Estimates, from a fitted model

# ML-estimated lattice part of the thermal conductivity [W/m·K]
Ag4GeTe3 0.280
Cu0.01Bi1.8Sc0.2Te2S 0.67
Zn2CsS3 2.12
ZrC0.91O0.09 23.4
Cs2PPt3Se6 1.00
NiMn4Ce3GeSi6 5.3
Nd0.728Ce0.182Fe4Sb11.97 1.19
Bi3Ba5 0.82
Yb0.9212Ca0.0188Fe4Sb12.07 (Im-3, #204) 1.23
SmPtGa2 3.63
In0.77Ga1.23HgSe4 1.31
Er2BO4 4.24
Sr2HoReSe6 0.96
YbMg2As2 3.98
InCdCuS3 3.77
In2Ca3P4 2.19
CuMgN 7.9
SnIn3P7 2.68
SrZnIn2 1.71
Ge2TeRu 3.65
DyTeGa5 2.20
Nb0.85Co0.95Fe0.05Sb 3.74
CoSi0.89Ge0.11 6.7
AgDyS2 1.19
CoTaGe 13.6
LuCuTeO 1.77
Yb0.94Fe3.76Sb12.07Os0.24 1.19
Ru2AlHf 12.3
Ba1.01AgSb0.25As0.75 1.83